crystal	symmetry	functional	ρλ along the most favorable axis [×10⁻¹⁶ Ω m²]
Ca2Y2Os7Ru7	P1, #1	ML-r²SCAN	11.9
La2RhPd3Sb4	P-4m2, #115	ML-r²SCAN	16.7
Mn2Pd4GaPt	R-3m, #166	ML-r²SCAN	14.7
Rh2TcGe2	C2/c, #15	ML-r²SCAN	15.3